Formula  Space group  Theory  Plasma energy [eV]
ZnIr2Zr  I-4, tetragonal  ML-DFT (r2SCAN)  2.02